Machine-learning estimates for materials that may not exist (not calculations):

[ML-r²SCAN] Zn4GaAl7 (P-3m1): permittivity at 633 nm (ε1) = -42.8
[ML-r²SCAN] PdInAu (F-43m): permittivity at 633 nm (ε1) = -11.5
[ML-r²SCAN] In3CoV2 (P4/mmm): permittivity at 633 nm (ε1) = 7.4
[ML-r²SCAN] Cr4AlGeN2 (P-6m2): permittivity at 633 nm (ε1) = 3.8
[ML-r²SCAN] Sn3Se4 (I-43d): permittivity at 633 nm (ε1) = 12.5
[ML-r²SCAN] NiCoFePt (Pmmm): permittivity at 633 nm (ε1) = -5.5
[ML-r²SCAN] Hf4RhNi3 (I4/mmm): permittivity at 633 nm (ε1) = -1.6
[ML-r²SCAN] BaZn10Ga3GeO2 (Cm): permittivity at 633 nm (ε1) = -2.9
[ML-r²SCAN] BaPdSnSi2 (I4mm): permittivity at 633 nm (ε1) = 2.1
[ML-r²SCAN+rVV10] Ir2Te3 (R3m): permittivity at 633 nm (ε1) = 8.9
[ML-r²SCAN] Mg12Ti2Ni3O7 (P-3m1): permittivity at 633 nm (ε1) = 1.0
[ML-r²SCAN] Al6V6Cr16Ru3Rh7 (Pmmm): permittivity at 633 nm (ε1) = 7.9
[ML-r²SCAN] PtZnAl2 (Cmcm): permittivity at 633 nm (ε1) = -0.7
[ML-r²SCAN] SnAg3In4 (P4/mmm): permittivity at 633 nm (ε1) = -30.2
[ML-r²SCAN] CaMgAu (P-62m): permittivity at 633 nm (ε1) = -13.2
[ML-r²SCAN] KNb4O5F (P4/mmm): permittivity at 633 nm (ε1) = 7.6
[ML-r²SCAN] SrRh2Zn2As (P4/mmm): permittivity at 633 nm (ε1) = 0.4
[ML-r²SCAN] AlGa7Si2Sn24Ge14 (P-3): permittivity at 633 nm (ε1) = 9.0
[ML-r²SCAN] Zn20FeCu7Ir4 (P6_3/mmc): permittivity at 633 nm (ε1) = -8.9
[ML-r²SCAN] Hf11Ru (Immm): permittivity at 633 nm (ε1) = -0.4
[ML-r²SCAN] ZrIrGa (P4/nmm): permittivity at 633 nm (ε1) = 10.2
[ML-r²SCAN] YAl3In6 (P3m1): permittivity at 633 nm (ε1) = -30.1
[ML-r²SCAN] Hf4TaAl3Co12Ni4 (P4/nmm): permittivity at 633 nm (ε1) = 9.5
[ML-r²SCAN] CaCo3C2 (P6_3/mmc): permittivity at 633 nm (ε1) = 1.4
[ML-r²SCAN+rVV10] W5Te7 (P-3m1): permittivity at 633 nm (ε1) = 13.3
[ML-r²SCAN] Hf14Zn2SbAs5 (P-3m1): permittivity at 633 nm (ε1) = 2.6
[ML-r²SCAN] LaIrSnN (P4/nmm): permittivity at 633 nm (ε1) = 9.5
[ML-r²SCAN] Pt4Zn3Ga (Pmmm): permittivity at 633 nm (ε1) = -4.3
[ML-r²SCAN] Y3Ti2VPd19 (Fddd): permittivity at 633 nm (ε1) = 4.6
[ML-r²SCAN] Ba2AgZn2 (P4/mbm): permittivity at 633 nm (ε1) = -8.2
[ML-r²SCAN] LaAu4Sc2Sn (Pmc21): permittivity at 633 nm (ε1) = -2.1
[ML-r²SCAN] Sr4Cu3La (Pmm2): permittivity at 633 nm (ε1) = -7.5